Machine-learning estimates, not calculations

## zinc-blende GaAs, Fe_Ga-Sr_Ga complex
surrogate HSE06 results
remark: shallow levels aren't counted
0/-1 charge-state transition energy above the VBM: 0.3 eV

## wurtzite GaN, nearest-neighbour pair of one Ga atom in an interstitial position and the N_i defect
surrogate HSE06 results
remark: shallow levels aren't counted
position of the +3/+2 level above the VBM: 0.34 eV

## o-HfO2 (Pca21), Si_Hf-Hf_i complex
ML-predicted HSE06 results
binding energy, neutral complex from neutral partners: 2.36 eV

## 4H-SiC (P63mc), complex of Al in place of one Si atom and F replacing a C atom
estimated HSE06 results
binding energy (Fermi level at the conduction band's bottom): 0.99 eV